Machine-learning estimates, not calculations

{"formula": "3C-SiC", "case": "rhenium–sulfur complex (ReC–SC)", "xc": "estimated HSE", "remark": "shallow levels aren't counted", "trap level E_t − E_v (+4/+5) [eV]": 0.4}
{"formula": "alpha-Al2O3", "sg": "R-3c", "case": "Fe on Al's site next to Sb on Al's site", "xc": "ML-HSE", "pair binding energy for Fe_Al[−2] + Sb_Al[−2] ⇌ (Fe_Al–Sb_Al)[−4] (energy released on pairing) [eV]": -0.4}
{"formula": "monoclinic HfO2", "sg": "P21/c", "case": "Al on Hf's site next to Re on Hf's site", "xc": "ML-HSE", "pair binding energy for Al_Hf[−1] + Re_Hf[−1] ⇌ (Al_Hf–Re_Hf)[−2] (energy released on pairing) [eV]": -0.05}
{"formula": "β-Ga2O3", "sg": "C2/m, No. 12", "case": "niobium–carbon complex (Nb_Ga–C_i)", "xc": "estimated HSE", "pair binding energy for Nb_Ga[0] + C_i[0] ⇌ (Nb_Ga–C_i)[0] (energy released on pairing) [eV]": 0.76}